Machine-learning estimates, not calculations

Within ML-predicted r²SCAN+rVV10, a film of cubic VH₂(111) on ε-Ni₃N(0001) is found to have a separation work of 3.45 J/m^2.

a film of cubic TaN(100) on cubic Laves phase PrMg₂(111) was studied in ML-predicted r²SCAN+rVV10, where its separation work equals 2.22 J/m^2.

Within ML-predicted r²SCAN+rVV10, V(110) on IrSi(011) (MnP structure) (remark: this method has passed no lab check, and failed one on pairs that react) is found to have an ideal work of separation (W_sep) of 4.64 J/m^2.

a film of cubic BaS(100) on cubic CsF(110) was studied in ML-predicted r²SCAN+rVV10, where its separation work equals 0.46 J/m^2.

Within ML-predicted r²SCAN+rVV10, a film of B32 LiGa(110) on hexagonal Dy(0001) is found to have a separation work of 1.95 J/m^2.

a film of hexagonal Ti₂GaC(0001) on rhombohedral Ga₂O₃(011̄2) was studied in ML-predicted r²SCAN+rVV10 (remark: this method failed a lab check: work of separation), where its separation work equals 4.28 J/m^2.

P-3m1 Ag2F(10-10) on Fm-3m ThGe(100) was studied in ML-predicted r²SCAN+rVV10, where its separation work equals 2.23 J/m^2.

Within ML-predicted r²SCAN+rVV10, a film of NaCl-type PaAs(100) on trirutile MgSb₂O₆(100) (remark: this method failed a lab check: work of separation) is found to have a separation work of 4.09 J/m^2.

Within ML-predicted r²SCAN+rVV10, a film of NiAs-type RhTe(101̄0) on antifluorite K₂Te(111) (remark: this method failed a lab check: work of separation) is found to have a separation work of 0.26 J/m^2.

Within ML-predicted r²SCAN+rVV10, a film of monoclinic NbAs₂(201̄) on cubic V₃Sn(110) is found to have a separation work of 3.94 J/m^2.

Within ML-predicted r²SCAN+rVV10, a film of CsCl-type HoRh(110) on tetragonal Sn(110) is found to have a separation work of 2.24 J/m^2.

Within ML-predicted r²SCAN+rVV10, a film of hexagonal WC(101̄1) on tetragonal SrGa₄(101) is found to have a separation work of 2.89 J/m^2.

Within ML-predicted r²SCAN+rVV10, P-6m2 MoP(10-11) on Fddd BaAu2P4(011) (remark: this method failed a lab check: work of separation) is found to have a separation work of 1.76 J/m^2.

a film of tetragonal NbP(001) on cubic NaBr(100) was studied in ML-predicted r²SCAN+rVV10 (remark: this method failed a lab check: work of separation), where its separation work equals 0.66 J/m^2.

Within ML-predicted r²SCAN+rVV10, I4mm BaSrTi2O6(110) [perovskite (100)] on P4/nmm LaOF(001) is found to have a separation work of 2.02 J/m^2.

P63mc MoN(10-10) on Fm-3m NiSi2(110) was studied in ML-predicted r²SCAN+rVV10, where its separation work equals 2.89 J/m^2.